These calculated values have been blurred a little, so none is exact

At the approximate HSE06 level, the Ba_Hf-Y_Hf pair in monoclinic HfO2 shows a binding energy of the pair in charge state -3 of -0.6 eV.

At the approximate HSE06 level, the first-neighbour pair formed by a single Li atom replacing Al and the N vacancy in wurtzite AlN shows an energy gain upon Li_Al(-2) + v_N(0) → Li_Al–v_N(-2) of 1.06 eV.

At the approximate HSE06 level, substitutional Zn on the Si sublattice beside Sb substituting for Si in silicon shows a binding energy of the complex formed via Sb_Si(+1) + Zn_Si(-1) → Sb_Si–Zn_Si(0) of 0.79 eV.

According to approximate HSE06, the Y_Hf-H_i complex in Hf0.5Zr0.5O2 in hafnia's polar orthorhombic form, with Hf and Zr in alternate (001) planes has a binding energy (positive if they attract) (Y_Hf(-1) + H_i(-1) → Y_Hf–H_i(-2)) of 0.02 eV.

According to approximate HSE06, a nearest-neighbor pair of a Be_Si substitution and substitutional B on the C sublattice in 4H-SiC (space group P63mc) (remark: B_C–Be_Si can rearrange into a lower defect) has a defect-pair binding energy for B_C(-1) + Be_Si(-1) → B_C–Be_Si(-2) of -0.24 eV.

According to approximate HSE06, the 1NN complex of the V_Ga defect with Sn substituting for In in In0.5Ga0.5As, with In and Ga in alternate (001) planes (the real alloy is mostly random) (remark: Sn_In–v_Ga can rearrange into a lower defect; v_Ga can rearrange into a lower defect) has a binding energy, neutral complex from neutral partners of 1.16 eV.

According to approximate HSE06, a complex of an Al atom occupying a Si site and a H interstitial in HfSiO4 (space group I41/amd) has a binding energy with the Fermi level at mid-gap of 1.5 eV.

At the approximate HSE06 level, the nearest-neighbour pair of substitutional Na on the Cd site and one Ag atom in place of a host Cd atom in zinc-blende CdTe (space group F-43m) shows a binding energy (positive if they attract) (Fermi level at the valence band's top) of 0.94 eV.

At the approximate HSE06 level, a vacant Sr site directly beside the Al-on-Ti substitution in tetragonal SrTiO3 (remark: sensitive to the host's soft mode; the perfect host can distort, which the reference lacks; the host may rearrange around Al_Ti–v_Sr(0); the host may rearrange around v_Sr(0)) shows a charge-conserving binding energy for Al_Ti(0) + v_Sr(0) → Al_Ti–v_Sr(0) of 0.93 eV.

At the approximate HSE06 level, the 1NN complex of one Be atom in place of a host B atom with Mg on the B sublattice in bulk hexagonal BN (remark: the host may rearrange around Be_B–Mg_B(+1)) shows a binding energy (positive if they attract) (Be_B(0) + Mg_B(+1) → Be_B–Mg_B(+1)) of 1.1 eV.

According to approximate HSE06, one N atom in place of a host C atom as a nearest neighbour of one Si atom in place of a host C atom in diamond has a neutral complex dissociation energy of 1.32 eV.

At the approximate HSE06 level, Be on Ga's site next to P on N's site in α-GaN (remark: Be_Ga–P_N can rearrange into a lower defect) shows a binding energy evaluated at mid-gap of 0.34 eV.

At the approximate HSE06 level, the first-neighbour pair formed by one P atom in place of a host Si atom and the B-on-Si substitution in Si2N2O (space group Cmc21) shows a fixed-charge binding energy for B_Si(-1) + P_Si(+1) → B_Si–P_Si(0) of 1.07 eV.

According to approximate HSE06, the nearest-neighbour pair of N substituting for O and N occupying one O site in cassiterite (SnO2) has a complex binding energy for total charge +3 of 3.33 eV.

According to approximate HSE06, a single In atom replacing Ga adjacent to one N atom in place of a host O atom in monoclinic Ga2O3 has a stabilization energy of the pair in In_Ga(0) + N_O(0) → In_Ga–N_O(0) of -0.28 eV.

According to approximate HSE06, the nearest-neighbour configuration of Sn substituting for In and the Cd-on-In substitution in zinc-blende InP (space group F-43m) has a binding energy, neutral complex from neutral partners of 1.9 eV.

At the approximate HSE06 level, Al on La's site next to interstitial O in A-type La2O3 shows a binding energy, neutral complex from neutral partners of -0.38 eV.